Estimates, from a fitted model

Columns: ML-estimated E_g [electron volts]; ML-estimated ε_0; ML-estimated incompressibility [GPa]
Na0.33K0.67AsSe2: 1.9, 13, 17.4
Ga2Ag2GeSe6: 2.0, 11, 40.2
Gd(NaTe)3: 2.2, 12, 24.4
SiH9Br2O4: 5.9, 5.0, 13.0
LuMn0.9Co0.1O3: 1.3, 17, 180
EuH3C3O9: 3.7, 6.3, 44.4
rhombohedral KYSe2 (R-3m): 3.3, 11, 39.5
Mn2In3Br3O10: 2.4, 9, 49.6
Sr2ZnTe3: 2.1, 12, 35.2
LiYTe3O8: 3.9, 18, 47.3
CsGaPt0.04S2.96: 2.4, 7.5, 17.9
Ca0.99Bi0.5185Sb0.0915Te0.4: 0.54, 16, 38.2
monoclinic ordered Cs0.5Li1.5Se (C2/m): 3.5, 8, 24.0
Na4.5K0.5HfAs3: 1.2, 11, 27.7
CuS0.85Se0.15O4: 2.8, 7.8, 60
Se3SrZr: 1.2, 42, 61